Surrogate-model predictions

Task: estimate the ML-predicted r2SCAN+rVV10 result for Fm-3m Co₂FeSi(110)/Fm-3m PaAs(100).
Answer: work of interfacial separation 2.91 J/m2

Task: estimate the ML-predicted r2SCAN+rVV10 result for Be(0001) on PtSi(210) (MnP structure) (remark: this method has passed no lab check, and failed one on pairs that react).
Answer: work of separation (WoS) 2.15 J/m2

Task: estimate the ML-predicted r2SCAN+rVV10 result for Fd-3m LaRh₂(100)/Cmcm ZrSi(010).
Answer: work of interfacial separation 3.72 J/m2

Task: estimate the ML-predicted r2SCAN+rVV10 result for P6₃/mmc Hf(10-10)/R-3m As(0001).
Answer: work of interfacial separation 2.85 J/m2